A fitted model's guesses for materials that may not exist

ML-r2SCAN predicts that Ba₂₄Cr₇MoO₄₈ [Cm] has a bulk elastic modulus of 43.3 GPa.
ML-r2SCAN predicts that amorphous SiO2/HfO2 with an oxide layer of 75% Sr and 25% Na (remark: a learned potential made the glass; this method failed a lab check; the HfO2 is largely crystalline) has a threshold-voltage change (ΔVTH) of -1.323 V.